Provenance: each value below was estimated by a machine-learned model emulating the named method, and none was calculated or measured. Some random noise has been added.

The surrogate HSE06 result for the neutral complex binding energy of La occupying one Ge site directly beside the Fe-on-Si substitution in SiGe, ordered as zinc blende (the real alloy is random) is 1.6 eV.
Q: What is the surrogate HSE06 neutral-state binding energy for F at an interstitial site immediately neighbouring a single Zr interstitial in Ge (Fd-3m)? A: about 1.6 eV.
Our surrogate HSE06 estimate of the defect-pair binding energy (all species neutral, positive for attraction) for a single Li interstitial paired with the La_Ge substitutional defect at nearest-neighbour distance in Ge (Fd-3m) is about 1.78 eV.
Entry for the Cl_i defect held at the Zn4V complex in Si (remark: all defects neutral): surrogate HSE06 interstitial-to-cluster binding energy = 5.54 eV.
According to surrogate HSE06, the interstitial binding energy (relative to the existing neutral cluster and a distant neutral interstitial, positive if bound) for a single S interstitial held at a vacant site bordered by one Al in substitutional positions in Si equals about 5.1 eV.
Note on the Ru_i defect paired with the S interstitial at nearest-neighbour distance in silicon: association energy (energy released on pairing, with all species neutral) with surrogate HSE06 is about 1.0 eV.
For a system consisting of germanium containing As occupying one Ge site and the N_i defect as nearest neighbours, the surrogate HSE06 binding energy (cost of moving the two defects far apart, all species neutral) is 1.1 eV.
What does surrogate HSE06 give for the interstitial binding energy (relative to the existing neutral cluster and a distant neutral interstitial, positive if bound) of the defect in germanium made by adding a single N interstitial to a single N2V defect? 2.59 eV.
The surrogate HSE06 number for the binding energy of the added interstitial of a monovacancy with three In substituted in its first shell in Si after capturing the Au interstitial (remark: all defects neutral) is 3.2 eV.
Surrogate HSE06 puts the complex binding energy (sum of the two neutral formation energies minus that of the neutral pair) for the 1NN complex of substitutional Ga with a single S atom replacing Si in silicon at about 2.1 eV.
In the case of Ca at a site normally held by Ge adjacent to substitutional Hf in Ge (Fd-3m), the pair binding strength (energy by which the neutral pair lies below its separate neutral constituents) from surrogate HSE06 is 2.2 eV.
[surrogate HSE06] The stepwise interstitial binding energy for interstitial O held at the Te3V cluster in germanium (remark: all defects neutral) is 0.70 eV.
Next is a complex of the W interstitial and Se occupying one Si site at nearest-neighbour separation in Si, where surrogate HSE06 puts the binding energy (separated minus paired, all defects neutral) at 0.4 eV.
Turning to a defect pair in SiGe, ordered as zinc blende (the real alloy is random) with the Sn_Si substitutional defect next to one vanadium atom in place of a host Si atom, the surrogate HSE06 association energy (energy released on pairing, with all species neutral) amounts to 0.9 eV.
With surrogate HSE06, the total binding energy for the vacancy-centred BeSe3V cluster in Ge (Fd-3m) (remark: all defects neutral) is about 7.1 eV.
